Estimates for ideal, clean interfaces

{"formula": "tetragonal BaTe₂ (100) with a trigonal Sb₂Te (0001) overlayer", "xc": "surrogate r2SCAN+rVV10", "remark": "this method failed a lab check: work of separation", "work of separation [J/m²]": 0.41}
{"formula": "cubic PbTe (100) with a hexagonal PtSb (10-11) overlayer", "xc": "surrogate r2SCAN+rVV10", "remark": "this method failed a lab check: work of separation", "work of separation [J/m²]": 1.11}
{"formula": "V (110)/lithium niobate-type LiTaO₃ (11−20) stack", "xc": "surrogate r2SCAN+rVV10", "remark": "this method failed a lab check: a work of adhesion's change between two substrates", "work of separation [J/m²]": 2.83}
{"formula": "trigonal La₂O₂S (0001) with an orthorhombic CaAg (001) overlayer", "xc": "surrogate r2SCAN+rVV10", "remark": "this method failed a lab check: work of separation", "work of separation [J/m²]": 0.86}